# Neural-network predictions for possibly hypothetical materials

ML-r2SCAN gives the (11-22) surface of TaC2 [P6/mmm] a surface energy of 1.50 J/m2. ML-r2SCAN+U and HSE06 predicts that rhombohedral NiMoF₆ [R-3, No. 148] has a static permittivity of 5.43. ML-r2SCAN predicts that amorphous Sc62Sr23W15 oxide (remark: a learned potential made the glass) has a static dielectric constant of 17.0. ML-r2SCAN predicts that tetragonal NiAlCrO₄ [P4₁22, No. 91] (at 300 K) has an isotopically pure lattice thermal conductivity of 41 W/(m K). ML-r2SCAN predicts that PdCu₃ on ZnS(110) has an interface energy of 1.11 J/m². ML-r2SCAN gives the (100) surface of ThU3N6 [P21/m] a surface energy of 1.38 J/m2. ML-r2SCAN+rVV10 predicts that Pa-3 MgSe₂(110) grown on R-3c Al₂O₃(11-23), lattice match 2 (remark: this method failed a lab check) has a work of separation of 1.31 J/m². ML-r2SCAN predicts that a neutral Hf vacancy (V_Hf) in rhombohedral HfZr₃Al₈ [R3m, No. 160] (Hf-rich) has a defect formation energy of 2.95 eV. ML-r2SCAN+rVV10 gives orthorhombic AgIr [Pmmn, No. 59] an estimated band gap of 0.00 eV. ML-r2SCAN predicts that rhombohedral CdAl₂S₄ [R32, No. 155] has an electronic permittivity by r2SCAN of 4.50. ML-HSE06 gives vanadium replacing Ti in monoclinic TiGe₂O₆ [C2/c, No. 15] (remark: further charges may be stable) a transition level above valence band (0/-1) of 3.34 eV. ML-r2SCAN+rVV10 with HSE06 band edges predicts that I4/mmm WSi₂(001) on Fm-3m Cs₂ZrCl₆(111) (remark: this method failed a lab check) has an electron barrier of 1.39 eV.